These calculated values have been blurred a little, so none is exact

formula; symmetry; case; theory; remark; result
alpha-Al2O3; -; nearest-neighbor pair of chlorine on the oxygen site and carbon substituting for oxygen; approximate HSE06; "C_O–Cl_O(+5) may not be converged; the host may rearrange around C_O–Cl_O(+5); C_O(+4) may not be converged"; defect-pair binding energy for C_O(+4) + Cl_O(+1) → C_O–Cl_O(+5) -0.47 eV
beta-Ga2O3; C2/m; Ti_Ga-Zr_Ga pair; approximate HSE06; -; fixed-charge binding energy for Ti_Ga(+1) + Zr_Ga(+1) → Ti_Ga–Zr_Ga(+2) -0.04 eV
monoclinic HfO2; -; La on Hf's site next to Mg on Hf's site; approximate HSE06; "the host may rearrange around La_Hf–Mg_Hf(+2); the host may rearrange around La_Hf(+1); the host may rearrange around Mg_Hf(+1)"; binding energy (positive if they attract) (La_Hf(+1) + Mg_Hf(+1) → La_Hf–Mg_Hf(+2)) 0.28 eV
α-GaN; -; F-on-N substitution and the H_i defect on neighbouring sites; approximate HSE06; -; energy gain upon F_N(+2) + H_i(+1) → F_N–H_i(+3) -0.55 eV
4H-SiC; -; Al at a Si site next to a Sc atom occupying a Si site; approximate HSE06; -; fixed-charge binding energy (q = -2) -0.97 eV
monoclinic ZrO2; P21/c; C occupying one O site immediately neighbouring Ta on the Zr sublattice; approximate HSE06; "the host may rearrange around C_O–Ta_Zr(+7); C_O–Ta_Zr(+7) may not be converged; C_O(+6) may not be converged"; complex binding energy for total charge +7 -0.65 eV
β-Si3N4; -; complex of germanium in place of one silicon atom and a missing silicon atom; approximate HSE06; "Ge_Si–v_Si can rearrange into a lower defect; v_Si can rearrange into a lower defect"; binding energy in the neutral charge state -0.23 eV
2H-AlN; -; nearest-neighbour configuration of Ge on the Al sublattice and Zr on the Al sublattice; approximate HSE06; -; binding energy (positive if they attract) (Ge_Al(-1) + Zr_Al(+1) → Ge_Al–Zr_Al(0)) 0.82 eV